According to ML-r2SCAN+rVV10 and r2SCAN, Sc₃GaS₆ (Cmc2₁, #36) has a strongest infrared line's intensity of 977 km/mol.

At the ML-r²SCAN level, CsKY2F8 (Cmcm) shows a strongest infrared line's intensity of 646 km/mol.

At the ML-r2SCAN+rVV10 and r2SCAN level, Na₂Al₂Se₃S (C2, #5) shows a strongest infrared line's intensity of 483 km/mol.

According to ML-r²SCAN, Na2Ca3PaS6 (C2/m) has a strongest infrared line's intensity of 1074 km/mol.

At the ML-r2SCAN+rVV10 and r2SCAN level, BaSnTe₃ (P1̄, #2) shows a strongest infrared line's intensity of 143 km/mol.

According to ML-r²SCAN, Hf₂N₂Se (P6₃/mmc, #194) has a strongest infrared line's intensity of 4581 km/mol.

At the ML-r2SCAN+rVV10 and HSE06 level, Ge₈H₁₀CoN₄O₆S₂ (P1̄, #2) shows a strongest infrared line's intensity of 2453 km/mol.

At the ML-r2SCAN+U and HSE06 level, Co₄TeO₈ (P1̄, #2) shows a strongest infrared line's intensity of 1438 km/mol.

According to ML-r²SCAN, M′-type SmTaO₄ has a strongest infrared line's intensity of 1307 km/mol.

At the ML-r²SCAN level, Y₆Sc₄In₃Ga₂N₁₅ (Imm2, #44) shows a strongest infrared line's intensity of 5759 km/mol.

At the ML-r²SCAN level, Sr2Sn3O8 (P63mc) shows a strongest infrared line's intensity of 2547 km/mol.

According to ML-r²SCAN, Sc₄Pb₂SeS₈ (Pnma, #62) has a strongest infrared line's intensity of 1899 km/mol.

At the ML-r²SCAN level, K₃TbV₂O₈ (P3̄m1, #164) shows a strongest infrared line's intensity of 6135 km/mol.

According to ML-r2SCAN and HSE06, Nd₂ZnRuO₆ (P1̄, #2) has a strongest infrared line's intensity of 1263 km/mol.

According to ML-r²SCAN, Na₂Sc₅Cd₁₀Ag₃S₂₀ (P2₁, #4) has a strongest infrared line's intensity of 1523 km/mol.

According to ML-r²SCAN, In₃₂AsP₃₁ (P4̄3m, #215) has a strongest infrared line's intensity of 4135 km/mol.